Machine-learning estimates, not calculations

## Cc Cu2SiSe3(010) on Fm-3m CaF2(110)
ML-estimated r2SCAN+rVV10 results
work of separation: 0.9 J/m²

## Al3Sc (111) on baddeleyite-type ZrO2 (001)
ML-estimated r2SCAN+rVV10 results
remark: this method failed a lab check: a work of adhesion's change between two substrates
work of separation: 1.5 J/m²

## P4/mmm CoPt(001) on P63mc BeO(10-10)
ML-estimated r2SCAN+rVV10 results
remark: this method failed a lab check: work of separation
work of separation: 1.3 J/m²

## Cmce Ga(111) on Pm-3n Nb3Pt(110)
ML-estimated r2SCAN+rVV10 results
work of separation: 4 J/m²

## cubic NiAl (110)/MAX-phase Ti2GaN (10-11) stack
ML-estimated r2SCAN+rVV10 results
work of separation: 2.5 J/m²

## cubic GeTe (100)/half-Heusler ZrCoBi (110) stack
ML-estimated r2SCAN+rVV10 results
work of separation: 1.6 J/m²

## P-6m2 WN(0001) on I4/mcm Ta2Si(112)
ML-estimated r2SCAN+rVV10 results
work of separation: 6 J/m²

## α-Al (100)/tetragonal Pt2Si (100) stack
ML-estimated r2SCAN+rVV10 results
work of separation: 3.1 J/m²

## Pnma Co2Si(001) on P212121 BaGeO3(001)
ML-estimated r2SCAN+rVV10 results
remark: this method failed a lab check: work of separation
work of separation: 1.1 J/m²

## orthorhombic Fe3C (110)/tetragonal Co2B (110) stack
ML-estimated r2SCAN+rVV10 results
work of separation: 4.4 J/m²

## F-43m HoNiSb(110) on F-43m CdTe(100)
ML-estimated r2SCAN+rVV10 results
work of separation: 1 J/m²

## CuAu-I-type MnPt (110)/hexagonal MnBi (10-10) stack
ML-estimated r2SCAN+rVV10 results
work of separation: 2 J/m²

## Fe (110) on LaAlO3 (10−10)
ML-estimated r2SCAN+rVV10 results
remark: this method failed a lab check: a work of adhesion's change between two substrates
work of separation: 1.3 J/m²

## orthorhombic Nb2C (201)/orthorhombic MgSiN2 (100) stack
ML-estimated r2SCAN+rVV10 results
remark: this method failed a lab check: work of separation
work of separation: 2.6 J/m²

## body-centered cubic Li (111)/inverse perovskite Ti3InN (111) stack
ML-estimated r2SCAN+rVV10 results
work of separation: 2 J/m²

## Pm-3m Cu3Au(110) on Fd-3m TiW(110) [bcc (110)]
ML-estimated r2SCAN+rVV10 results
work of separation: 4 J/m²

## L12 ThRh3 (111)/orthorhombic SrCO3 (001) stack
ML-estimated r2SCAN+rVV10 results
remark: this method failed a lab check: work of separation
work of separation: 1.1 J/m²

## Pm-3m YMg(110) on Fm-3m Pt(111)
ML-estimated r2SCAN+rVV10 results
work of separation: 4.5 J/m²

## α-Co2Si (001)/trigonal SrMg2N2 (10-11) stack
ML-estimated r2SCAN+rVV10 results
remark: this method failed a lab check: work of separation
work of separation: 1.5 J/m²

## Be (0001) on YF3 (001)
ML-estimated r2SCAN+rVV10 results
remark: this method failed a lab check: a work of adhesion's change between two substrates
work of separation: 0.5 J/m²

## tetragonal Nb3Si2 (110)/zircon-type CaCrO4 (101) stack
ML-estimated r2SCAN+rVV10 results
remark: this method failed a lab check: work of separation
work of separation: 2.8 J/m²

## rhombohedral KErTe2 (10-14)/cubic CdF2 (110) stack
ML-estimated r2SCAN+rVV10 results
work of separation: 0.9 J/m²

## Fm-3m Li2S(111) on I-42d CuBS2(110)
ML-estimated r2SCAN+rVV10 results
work of separation: 0.4 J/m²

## cubic La (100)/cubic BaO (100) stack
ML-estimated r2SCAN+rVV10 results
remark: this method failed a lab check: work of separation
work of separation: 1.3 J/m²